ML estimates (not simulated directly):

With ML-r²SCAN, we obtain for amorphous Ni68Pb32 (remark: a learned potential made the glass) a density (d) of 10.28 g/cm³.
Calculations on KBr(100) [Fm-3m] with an As<sub>2</sub>Te<sub>3</sub>(201) [C2/m] overlayer, coincidence cell 2 with ML-r²SCAN+rVV10 with HSE06 band edges yield a VBO (film − the substrate) of 1.78 eV.
Calculations on a PbSe(100) [Fm-3m]/ZnSb<sub>2</sub>O<sub>6</sub>(100) [P4<sub>2</sub>/mnm] junction with ML-r²SCAN+rVV10 (remark: this method failed a lab check) yield a work of separation (WoS) of 0.64 J/m².
With ML-r²SCAN+rVV10 with HSE06 band edges, we obtain for I4/mmm ZrH2(112) on I41/a CaZnF4(101) (remark: this method failed a lab check) a Schottky barrier to the conduction band of 1.24 eV.
With ML-r²SCAN+rVV10, we obtain for a KInTe<sub>2</sub>(100) [I4/mcm]/CdS(0001)A [P6<sub>3</sub>mc] junction (remark: this method failed a lab check) a work of separation (WoS) of 0.52 J/m².
With ML-r²SCAN, we obtain for a dilute P solute in V (Im-3m) a solution energy relative to the elemental solute of -1.93 eV.
Calculations on an ordered Sn<sub>0.25</sub>Ge<sub>0.5</sub>Si<sub>0.25</sub>(100) slab (No. 122) with ML-r²SCAN+rVV10 yield an ionization energy of 4.83 eV.
Calculations on a single K ↔ Cu site swap in CuIrK<sub>24</sub>V<sub>3</sub>Zn<sub>3</sub> (No. 82) (charge: 0) with ML-r²SCAN yield a formation energy of a close antisite pair of 0.52 eV.
With ML-r²SCAN+rVV10, we obtain for Ba<sub>2</sub>I<sub>2</sub>Se (No. 164) a formation energy per atom of -2.18 eV/atom.
With ML-r²SCAN, we obtain for La<sub>4</sub>Tl<sub>3</sub> (No. 148) a formation energy per atom of -0.45 eV/atom.
Calculations on Cd<sub>2</sub>Mn<sub>3</sub>O<sub>8</sub> (No. 31) with ML-r²SCAN+U and PBEsol+U yield a low-frequency dielectric constant of 16.2.
With ML-r²SCAN, we obtain for Lu<sub>9</sub>Mg<sub>7</sub>Mo<sub>7</sub>Na<sub>7</sub>O<sub>44</sub>S (No. 2) a CBM effective mass of 7.0 m_0.
Calculations on amorphous Ta65Pb35 oxide with ML-r²SCAN+rVV10 (remark: a learned potential made the glass) yield an elastic modulus (E) of 57 GPa.
With ML-r²SCAN, quasi-harmonic to first order, we obtain for Rh5Ir4 (I4/mmm) a mean linear thermal expansion coefficient at 300 K from r2SCAN of 7.2 10⁻⁶/K.
With ML-r²SCAN, we obtain for the amorphous HfO<sub>2</sub>/CaLa interface, with 4.5 O/nm² at the interface (remark: a learned potential made the glass; this method failed a lab check) an effective work function of 3.28 eV.
Calculations on Gd<sub>2</sub>OS<sub>2</sub> (No. 14) with ML-r²SCAN yield a low-frequency dielectric constant of 17.8.